Estimates, from a fitted model

# ML-estimated volume per atom [Å³]; ML-estimated hardness [GPa]
I18 Rb2 Ta6 V1 is 36 1.24
Br1 N1 O6 P2 Te3 Zr1 is 19.6 3.09
C4H2O2NSBr is 14.2 1.72
CrH8Cs2F5 is 14.0 1.30
Ca5 Co1 Cr2 O21 Ru4 is 12.7 6.4
F9 Fe2 K4 is 15.7 1.61
Cu3Ge0.3Sn0.7 is 13.7 6.0
I2 La1 S2 Sb1 is 31 0.98
LiSrP2H4CO7 (P2_1/c, monoclinic) is 10.9 2.53
H8 I6 N2 Os1 (Fm-3m, cubic) is 20 1.22
Lu0.25Gd0.75Bi3 is 30 1.07
H1 Na1 Se4 W1 is 25 1.30
C3 Cl2 O9 Pb3 Zr1 is 15.0 2.00
Ag4 Gd1 Pt2 is 18.1 3.55
Rb0.95K0.05LuO2 is 16.3 4.94
Ag4 La1 Ni1 is 19.2 3.18
Cr6 F2 O32 Sr10 Ti2 Zn1 is 14.3 4.44
Ag1 O3 Ru1 is 12.2 4.31
Ba1 Dy2 Ni1 Sc2 Se8 is 24 3.08
ZnNiCuSb is 14.9 3.72
Ca7BaPt2O12 is 13.5 7.1
Ge2 Nb1 Pt2 Y1 is 18.1 6.7
Cs8Sb44 is 38 1.19
Br11 O2 Te3 is 32 0.96